# A fitted model's guesses for materials that may not exist (not simulated directly)

[ML-HSE06+SOC] Al0.375Ga0.625As0.5625Sb0.4375/Al0.125In0.875P on InP(001) (remark: this method failed a lab check): VBM of Al0.375Ga0.625As0.5625Sb0.4375 relative to In0.875Al0.125P = 0.68 eV
[ML-r²SCAN] La8RuIn2 (space group C2/m, #12): modulus of rigidity = 14.8 GPa
[an ML model of a learned potential] amorphous Sb8Ge10Se65S17: mass density ρm = 3.96 g/cm3
[ML-r²SCAN] bcc Mo, Al as a dilute alloying solute: solution energy relative to the elemental solute = -0.65 eV
[ML-r²SCAN] non-crystalline La0.47W0.19Y0.17Si0.17O0.766N0.736 (remark: a learned potential made the glass): dielectric constant κ (static) = 21.7
[ML-r²SCAN+rVV10] As2Te3 (space group R-3, #148): orientation-averaged linear expansion coefficient α(300 K) = 15.7 ppm/°C
[ML-r²SCAN+rVV10] Sr2MnRu (space group R3m, #160): K0 = 26.3 GPa
[ML-r²SCAN] Ag2ZnO4 (space group Fd-3m, #227), neutral vacancy on the O sublattice, O-rich conditions: formation energy = 0.88 eV
[ML-r²SCAN with hybrid band edges] amorphous Al0.7Nb0.3O1.8 on monolayer MoTe2 (remark: a learned potential made the glass; this method failed a lab check): CBM of Al0.7Nb0.3O1.8 relative to MoTe2 = 0.65 eV
[ML-r²SCAN on a learned potential's paths] Ta6CrB10 (space group P-3m1), B migration by the vacancy mechanism, path: the easiest: migration barrier = 1.64 eV
[ML-r²SCAN+rVV10] non-crystalline (Bi2O3)0.606(Ta2O5)0.229(WO3)0.165 (remark: a learned potential made the glass): energy of formation = -1.99 eV per atom
[ML-r²SCAN] non-crystalline (Y2O3)0.312(SiO2)0.611(La2O3)0.076 (remark: a learned potential made the glass): ΔEf = -3.44 eV per atom
[ML-r²SCAN+D3] amorphous Ge20Si8Ga5Se50Te17 (remark: a learned potential made the glass): ΔEf = -0.21 eV per atom
[ML-HSE06] CsRb2KAu4 (space group R-3m): estimated band gap = 1.03 eV
[ML-HSE06] CdZn4Se5 (space group I-4m2, #119), Fe substitutional on Zn (remark: further charges may be stable): transition level ε(0/1-) measured from the VBM = 2.30 eV
[ML-r²SCAN+rVV10 with HSE06 band edges] Ru (0001)/lithium metasilicate-type Li2SiO3 (100) interface: electron barrier height = 3.27 eV